Machine-learning estimates for possibly hypothetical materials

We ran ML-DFT-r2SCAN on triclinic CuCd₂TlS₄ (space group P1, no. 1) and found that its E_b (hole polaron) is 18.6 meV. When tetragonal Ge₂BP (space group I-42d, no. 122) is calculated with ML-DFT-r2SCAN, the E_b (hole polaron) is 1.37 meV. We ran ML-DFT-r2SCAN on hexagonal Ca₄In₂Se₇ (space group P6₃/mmc, no. 194) and found that its E_b (hole polaron) is 55 meV. When orthorhombic CaScAgTe₂Se (space group Cmcm, no. 63) is calculated with ML-r²SCAN+rVV10 and r²SCAN, the E_b (hole polaron) is 22.1 meV. We ran ML-r²SCAN+rVV10 and r²SCAN on orthorhombic CaLaAgTe₂Se (space group Cmcm, no. 63) and found that its E_b (hole polaron) is 26.7 meV. We ran ML-DFT-r2SCAN on trigonal CdPtTeO₆ (space group P312, no. 149) and found that its E_b (hole polaron) is 160 meV. When orthorhombic Ca₂HgP₂ (space group Cmc2₁, no. 36) is calculated with ML-r²SCAN+rVV10 and r²SCAN, the E_b (hole polaron) is 23.4 meV. When orthorhombic Tl₂ZrO₃ (space group Pnma, no. 62) is calculated with ML-DFT-r2SCAN, the E_b (hole polaron) is 128 meV. We ran ML-r²SCAN+rVV10 and r²SCAN on tetragonal BaSn₂As₂ (space group P4₂mc, no. 105) and found that its E_b (hole polaron) is 7.5 meV. We ran ML-r²SCAN+rVV10 and r²SCAN on monoclinic ScSe₃ (space group Cc, no. 9) and found that its E_b (hole polaron) is 24.5 meV. When monoclinic Np₂MgPtO₆ (space group P2₁/c, no. 14) is calculated with ML-DFT-r2SCAN, the E_b (hole polaron) is 164 meV. We ran ML-r²SCAN+rVV10 and r²SCAN on monoclinic ScYIn₂Se₄ (space group P2/m, no. 10) and found that its E_b (hole polaron) is 20.7 meV. When orthorhombic Dy₃AlO₆ (space group Cmc2₁, no. 36) is calculated with ML-DFT-r2SCAN, the E_b (hole polaron) is 326 meV. We ran ML-r²SCAN+U on trigonal CoYTeO₆ (space group P312, no. 149) and found that its E_b (hole polaron) is 283 meV. When rhombohedral ordered Sr₀.₅Ba₀.₅S (space group R-3m, no. 166) is calculated with ML-r²SCAN+rVV10 and r²SCAN, the E_b (hole polaron) is 93 meV. We ran ML-DFT-r2SCAN on rhombohedral NaAlSe₂ (space group R-3m, no. 166) and found that its E_b (hole polaron) is 72 meV. When tetragonal PtScTaO₆ (space group P4₂nm, no. 102) is calculated with ML-DFT-r2SCAN, the E_b (hole polaron) is 224 meV. When orthorhombic Mg₂ZnSe₂S (space group Cmc2₁, no. 36) is calculated with ML-DFT-r2SCAN, the E_b (hole polaron) is 73 meV. When triclinic Sr₂Al₂S₅ (space group P1, no. 1) is calculated with ML-r²SCAN+rVV10 and r²SCAN, the E_b (hole polaron) is 124 meV. We ran ML-DFT-r2SCAN on SrY3BeCu3Te8 (space group P-1) and found that its E_b (hole polaron) is 16.7 meV. When tetragonal HoSn₂O₄Cl (space group P4/mmm, no. 123) is calculated with ML-DFT-r2SCAN, the E_b (hole polaron) is 144 meV. We ran ML-DFT-r2SCAN on tetragonal SrBeS₂ (space group I-42d, no. 122) and found that its E_b (hole polaron) is 82 meV. When orthorhombic Ca₂ZnSnSe₅ (space group Cmc2₁, no. 36) is calculated with ML-DFT-r2SCAN, the E_b (hole polaron) is 39 meV. We ran ML-r²SCAN+rVV10 and r²SCAN on monoclinic NaCd₂GaSe₂S₃ (space group Cm, no. 8) and found that its E_b (hole polaron) is 50 meV. When monoclinic Rb₂Zn₃S₄ (space group C2/c, no. 15) is calculated with ML-DFT-r2SCAN, the E_b (hole polaron) is 92 meV. We ran ML-DFT-r2SCAN on Li2CdGeS4 (space group Pmn21) and found that its E_b (hole polaron) is 78 meV. When Sr6HfO8 (space group Fm-3m) is calculated with ML-DFT-r2SCAN, the E_b (hole polaron) is 340 meV. When trigonal Ba₃S₂Se (space group P-3m1, no. 164) is calculated with ML-r²SCAN+rVV10 and r²SCAN, the E_b (hole polaron) is 87 meV. When rhombohedral RbTl₃Cr₂O₈(OH)₆ (space group R-3m, no. 166) is calculated with ML-DFT-r2SCAN, the E_b (hole polaron) is 201 meV. We ran ML-r²SCAN+rVV10 and r²SCAN on monoclinic RbBaSbSe₃ (space group P2₁/c, no. 14) and found that its E_b (hole polaron) is 61 meV. We ran ML-DFT-r2SCAN on AgB12C2 (space group Imma) and found that its E_b (hole polaron) is 22.0 meV. When trigonal MgMn₂As₂ (space group P-3m1, no. 164) is calculated with ML-DFT-r2SCAN, the E_b (hole polaron) is 24.0 meV.